Nd4TeSO4 (space group P-1) | ML-r2SCAN | direction-averaged phonon thermal conductivity of the isotopically pure crystal at 300 K from the Boltzmann transport equation with r2SCAN 4.1 W/(m K)
Dy2CN3Br (space group Cmmm), temperature: 300 | ML-r2SCAN | direction-averaged phonon thermal conductivity of the isotopically pure crystal at 300 K from the Boltzmann transport equation with r2SCAN 4.0 W/(m K)
amorphous P94Hf6 | ML-r2SCAN (remark: a learned potential made the glass) | ρ 3.59 g cm⁻³
Ge (space group I-43m), manganese on a lattice site (Mn_Ge), at the chemical potential limit most favorable to the defect | ML-r²SCAN with HSE06 band edges (remark: further charges may be stable) | E_form (E_F at midgap) 1.71 eV
SnBa2S4 (space group P21/m), native sulfur interstitial (S_i) | ML-r²SCAN+rVV10 with HSE06 band edges (remark: further charges may be stable) | (0/+) level relative to the valence band maximum 0.63 eV
P63/mmc MoSe2(0001) on P42/mnm MgF2(100) | ML-r²SCAN+rVV10 (remark: this method failed a lab check) | W_sep 0.23 J/m2
Re2Sn3Mn3Zr4 (space group P-6m2), (10-10) facet | ML-r2SCAN | surface energy 1.65 J/m2
Fe5Ti6Hf4Ba5N20 (space group P3m1) | ML-HSE06 | estimated VBM–CBM gap 0.07 eV